Rough figures, taken from calculations and perturbed at random.

For 1L-PdS2/1L-PtTe2 (remark: this method failed a lab check: barrier for holes), approximate r2SCAN+rVV10 with HSE06 band edges gives the hole barrier from the lower sheet into the upper as 1.6 eV.
Entry for 1L-WSTe/1L-Mo0.25W0.75Se2 (remark: this method failed a lab check: barrier for holes): approximate r2SCAN+rVV10 with HSE06 band edges hole barrier from the lower sheet into the upper = about -0.6 eV.
Note that the approximate r2SCAN+rVV10 with HSE06 band edges hole barrier from the lower sheet into the upper for 1L-SbI3/1L-phosphorene (remark: this method failed a lab check: barrier for holes) is about 0.3 eV.
The hole barrier from the lower sheet into the upper obtained with approximate r2SCAN+rVV10 with HSE06 band edges for 1L-BN/1L-WSe2 (remark: this method failed a lab check: barrier for holes) is about 1.5 eV.
